Within ML-r²SCAN with HSE06 band edges, ErSi in contact with 6H-SiC(000-1) (remark: this method failed a lab check; 4f levels left out) is found to have an electron barrier of 2.01 eV. Within ML-r²SCAN with HSE06 band edges, IrSn2 on Ge(110) (remark: this method failed a lab check) is found to have an electron barrier of 0.67 eV. Ni5Ga3 in contact with AlN(0001) was studied in ML-r²SCAN with HSE06 band edges (remark: this method failed a lab check), where its electron barrier equals 2.60 eV. IrSi in contact with O-terminated diamond(110) was studied in ML-r²SCAN with HSE06 band edges (remark: this method failed a lab check), where its electron barrier equals 3.61 eV. V3Sb in contact with ZnSe(001) was studied in ML-r²SCAN with HSE06 band edges (remark: this method failed a lab check), where its electron barrier equals 1.15 eV. Within ML-r²SCAN with HSE06 band edges, ErS on SiGe(110) (remark: this method failed a lab check; 4f levels left out) is found to have an electron barrier of 0.96 eV. Within ML-r²SCAN with HSE06 band edges, Mo2S3 on AlGaN2(10-10) (remark: this method failed a lab check) is found to have an electron barrier of 2.19 eV. RhSb on InGaP2(001) was studied in ML-r²SCAN with HSE06 band edges (remark: this method failed a lab check), where its electron barrier equals 0.95 eV. Lu5Si3 in contact with Si(111) was studied in ML-r²SCAN with HSE06 band edges (remark: this method failed a lab check), where its electron barrier equals 0.24 eV. Within ML-r²SCAN with HSE06 band edges, NbRh3 in contact with CdZnTe2(110) (remark: this method failed a lab check) is found to have an electron barrier of 0.55 eV. NbPd3 on Si(001), with segregated Pt was studied in ML-r²SCAN with HSE06 band edges (remark: this method failed a lab check), where its electron barrier equals 0.67 eV. Within ML-r²SCAN with HSE06 band edges, Hf4CuSi4 on Si(110), with segregated Pd (remark: this method failed a lab check) is found to have an electron barrier of 0.51 eV. Within ML-r²SCAN with HSE06 band edges, Au5Sn in contact with BeTe(110) (remark: this method failed a lab check) is found to have an electron barrier of 1.83 eV. ScH2 in contact with GaAs(001) was studied in ML-r²SCAN with HSE06 band edges (remark: this method failed a lab check), where its electron barrier equals 0.41 eV. Sc5Si3 on BAs(001) was studied in ML-r²SCAN with HSE06 band edges (remark: this method failed a lab check), where its electron barrier equals 0.95 eV. LaPd5 in contact with Si(001), with Ti segregated at the interface was studied in ML-r²SCAN with HSE06 band edges (remark: this method failed a lab check), where its electron barrier equals 0.52 eV. Within ML-r²SCAN with HSE06 band edges, ZrSi in contact with β-Ga2O3(100) (remark: this method failed a lab check) is found to have an electron barrier of 0.13 eV. Within ML-r²SCAN with HSE06 band edges, Ti3Rh5 in contact with GaN(0001) (remark: this method failed a lab check) is found to have an electron barrier of 0.86 eV. Within ML-r²SCAN with HSE06 band edges, YGa2 in contact with CdS(000-1) (remark: this method failed a lab check) is found to have an electron barrier of 0.13 eV. PdSn in contact with AlGaN2(000-1) was studied in ML-r²SCAN with HSE06 band edges (remark: this method failed a lab check), where its electron barrier equals 2.64 eV. Within ML-r²SCAN with HSE06 band edges, Pt5Ga3 on AlGaN2(000-1) (remark: this method failed a lab check) is found to have an electron barrier of 2.26 eV. VP on SiGe(001) was studied in ML-r²SCAN with HSE06 band edges (remark: this method failed a lab check), where its electron barrier equals 0.74 eV. Within ML-r²SCAN with HSE06 band edges, HfIr3 in contact with H-terminated diamond(110) (remark: this method failed a lab check) is found to have an electron barrier of 4.84 eV. Within ML-r²SCAN with HSE06 band edges, Nb6C5 on Si(001), with segregated O (remark: this method failed a lab check) is found to have an electron barrier of 0.37 eV.